Estimated by a model fitted to DFT

Formula & Space group & Case & Functional & Remark & Result \\
\hline
HfSiO4 & I41/amd & Ag on Si's site next to Zn on Hf's site & ML-HSE06 & - & energy gain upon Ag_Si(-2) + Zn_Hf(-2) → Ag_Si–Zn_Hf(-4) -0.63 eV \\
fluorite CaF2 & - & Al substituting for Ca paired with interstitial K & ML-estimated HSE06 & - & charge-neutral pair binding energy 1.87 eV \\
HfZrO4 & Pc & nearest-neighbor pair of a vacant zirconium site and beryllium on the zirconium site, an ordered alloy & ML-HSE06 & shallow levels aren't counted & 0/-1 thermodynamic level (from VBM) 1.47 eV \\
cubic Y2O3 & - & defect pair of vanadium at an interstitial site and an aluminum-on-yttrium substitution & estimated HSE06 & shallow levels aren't counted & Ec − ε(3+/2+) 3.14 eV \\
baddeleyite-type HfO2 & - & Lu_Hf substitution paired with phosphorus at an oxygen site & surrogate HSE06 & - & binding energy (positive if they attract) (Lu_Hf(-1) + P_O(-1) → Lu_Hf–P_O(-2)) -0.26 eV \\
monoclinic ZrO2 & P21/c & F_O substitutional defect immediately neighbouring a single Ba atom replacing Zr & estimated HSE06 & - & Fermi-level-dependent binding energy at the conduction band's bottom 0.77 eV \\
wurtzite AlN & P63mc & N_i defect as a nearest neighbour of one As atom in place of a host Al atom & ML-predicted HSE06 & shallow levels aren't counted & +3/+2 thermodynamic level (from VBM) 0.49 eV \\
ZnTe & F-43m & vacancy-mediated Ge diffusion, zinc-blende, on Zn's site, paired with a vacancy of Zn, charge -2 & ML-estimated r2SCAN & - & migration energy 1.62 eV \\
tungstenite (WS$_2$) & P6$_3$/mmc, no. 194 & defect pair of Nb at the W position and the vanadium interstitial & estimated HSE06 & - & binding energy (energy released on pairing) for neutral pair from neutral constituents 1.92 eV \\
bixbyite In2O3 & - & B on In's site next to Zn on In's site & ML-HSE06 & shallow levels aren't counted & ε(0/-1) − E_V 1.23 eV \\
β-Ga2O3 & - & Mg atom occupying a Ga site next to Mo at a Ga site & surrogate HSE06 & shallow levels aren't counted & +1/0 level below the conduction band minimum 1.73 eV \\
B4 ZnO & - & complex of In on the Zn sublattice and Mg substituting for Zn at nearest-neighbour separation & ML-HSE06 & - & binding energy of the pair in charge state +1 -0.01 eV \\
Sc2O3 & Ia-3 & -3 state of Re on Sc moving with a neighbouring V_Sc, bixbyite & surrogate r2SCAN & - & migration energy 2.9 eV \\
sapphire (Al2O3) & - & nearest-neighbour configuration of one Mn atom in an interstitial position and an interstitial Cu atom & ML-predicted HSE06 & - & stabilization energy of the pair in Cu_i(+1) + Mn_i(0) → Cu_i–Mn_i(+1) 0.71 eV \\
rutile SnO2 & - & Sc on the Sn sublattice and one La atom in place of a host Sn atom on neighbouring sites & estimated HSE06 & - & binding energy (positive if they attract) (between neutral defects) 0.96 eV \\
rock-salt MgO & - & Cd_Mg substitution paired with a Mg_i interstitial & ML-estimated HSE06 & shallow levels aren't counted & ε(0/-1) − E_V 6.39 eV \\
2H-MoS2 & - & empty Mo lattice site directly beside Y on the Mo sublattice & ML-HSE06 & - & binding energy (positive if they attract) (Y_Mo(-1) + v_Mo(0) → Y_Mo–v_Mo(-1)) 1.53 eV \\
GaSb & F-43m & Au migration by the interstitial mechanism, zinc-blende, charge -1 & ML-predicted r2SCAN & - & kinetic barrier to long-range diffusion 0.67 eV \\
zinc-blende ZnSe & - & V_Se-C_i complex & ML-estimated HSE06 & - & fixed-charge binding energy (q = +2) 1.14 eV \\
TiO2 & - & interstitial Te [+4], anatase & ML-HSE06 & - & migration energy 2.01 eV \\
Si2N2O & Cmc21 & Ba occupying one Si site and Se at a site normally held by O on neighbouring sites & estimated HSE06 & - & fixed-charge binding energy (q = +3) 3.47 eV \\
4H-SiC & - & complex of a Sc atom occupying a Si site and Sn at a Si site & ML-predicted HSE06 & - & charge-neutral pair binding energy -0.05 eV \\
InGaZnO4 & P2/m & complex of Si substituting for Zn and Sn substituting for Ga at nearest-neighbour separation, an ordered alloy & ML-HSE06 & shallow levels aren't counted & transition level above valence band (+3/+1) 2.94 eV \\
zinc-blende AlAs & F-43m & F on As's site next to O on As's site & surrogate HSE06 & - & binding energy (positive if they attract) (between neutral defects) 0.9 eV \\